Estimated by a model fitted to DFT

Compound  Space group  System  Theory  Remark  Result
Ga2O3  C2/m  Cr migration by the interstitial mechanism, β-phase, charge +2  ML-DFT (r2SCAN)  -  migration barrier 0.66 eV
wurtzite aluminium nitride  No. 186  Beᵢ–Ti_Al center  surrogate hybrid DFT (HSE06)  shallow levels aren't counted  (0/-1) CTL above the VBM 4.93 eV
zinc blende ZnS  No. 216  La_Zn–C_S center  estimated hybrid DFT (HSE06)  shallow levels aren't counted  (0/-1) CTL above the VBM 1.32 eV
hafnon (hafnium(IV) silicate)  -  Hᵢ–Nb_Hf center  ML-hybrid DFT (HSE06)  shallow levels aren't counted  (+2/+1) CTL above the VBM 3.32 eV